Learned estimates of DFT results for possibly hypothetical materials (not first-principles results)

Within ML-r²SCAN, the Cs2Pb2O3 (100) surface (I2_13) is found to have a surface energy of 0.37 J/m2. Within ML-r²SCAN, the Ag16Bi15GaSe16S16 (021) surface (C2) is found to have a surface energy of 0.33 J/m2. Within ML-r²SCAN, the Nd2WO6 (101) surface (P2_12_12_1) is found to have a surface energy of 1.01 J/m2. the TaNbMo2 (100) surface (P4/mmm) was studied in ML-r²SCAN, where its surface energy equals 3.15 J/m2.